Estimated by a model fitted to DFT

compound & space group & case & method & remark & result \\
\hline
α-Al$_2$O$_3$ & R-3c, No. 167 & carbon-manganese pair (C$_{\mathrm{O}}$–Mn$_{\mathrm{Al}}$) & ML-predicted HSE & shallow levels aren't counted & transition level (5+/4+) above E$_v$ 1.3 eV \\
4H-SiC & P6$_3$mc, No. 186 & hafnium-phosphorus pair (Hf$_{\mathrm{C}}$–P$_{\mathrm{C}}$) & estimated HSE & shallow levels aren't counted & double donor level (2+/+) above E$_v$ 1.11 eV \\
GaSb & - & Pd$_{\mathrm{i}}$ migration, q=+2 & ML-predicted r²SCAN & - & migration barrier 0.53 eV \\
BAs & F-43m & Cd migration by the vacancy mechanism, zinc-blende, on B's site, paired with a vacancy of B, charge +2 & ML-r²SCAN & - & migration barrier 3.46 eV \\